Surrogate-model predictions

Calculations on rhombohedral KPrTe2 (0001) covered by cubic AlAs (111)A with surrogate r2SCAN+rVV10 yield a work per unit area to separate the interface into two free surfaces of 0.31 J/m².

With surrogate r2SCAN+rVV10, we obtain for rhombohedral ZnSnF6 (01-12) covered by cubic ZrIr3 (111) (remark: this method failed a lab check: work of separation) a work per unit area to separate the interface into two free surfaces of 0.92 J/m².

Calculations on fcc Co (100) covered by hexagonal VP (10-10) with surrogate r2SCAN+rVV10 yield a work per unit area to separate the interface into two free surfaces of 3.42 J/m².

With surrogate r2SCAN+rVV10, we obtain for cubic Nb3Ge (110) covered by cubic MgPd (110) a work per unit area to separate the interface into two free surfaces of 2.87 J/m².

Calculations on a Ca (001) coating on ZnO (11−20) (wurtzite structure) with surrogate r2SCAN+rVV10 (remark: this method failed a lab check: a work of adhesion's change between two substrates) yield a reversible work per unit area to separate the interface into two free surfaces of 1.81 J/m².

Calculations on B2 TbMg (100) covered by tetragonal ZrSiS (001) with surrogate r2SCAN+rVV10 yield a work per unit area to separate the interface into two free surfaces of 2.02 J/m².

With surrogate r2SCAN+rVV10, we obtain for PbFCl-type NdSF (001) covered by rhombohedral PdCoO2 (01-15) (remark: this method failed a lab check: work of separation) a work per unit area to separate the interface into two free surfaces of 1.5 J/m².

With surrogate r2SCAN+rVV10, we obtain for tetragonal Ir3Si (101) covered by cubic LaMg2 (111) a work per unit area to separate the interface into two free surfaces of 3.74 J/m².

With surrogate r2SCAN+rVV10, we obtain for cubic HfN (100) covered by cubic Ir (100) a work per unit area to separate the interface into two free surfaces of 4.36 J/m².

Calculations on hexagonal Mo2GaC (0001) covered by tetragonal TiGa3 (112) with surrogate r2SCAN+rVV10 yield a work per unit area to separate the interface into two free surfaces of 4.26 J/m².

With surrogate r2SCAN+rVV10, we obtain for antiperovskite K3OI (100) covered by orthorhombic BiInO3 (110) a work per unit area to separate the interface into two free surfaces of 1.32 J/m².

With surrogate r2SCAN+rVV10, we obtain for P63mc CdBr2(0001) on Fm-3m LuN(100) a work per unit area to separate the interface into two free surfaces of 0.5 J/m².